Machine-learning estimates, not calculations

* cubic Pd₃Sn(110)/cubic SrHg(111) interface: estimated r²SCAN+rVV10 work of separation 2.36 J/m²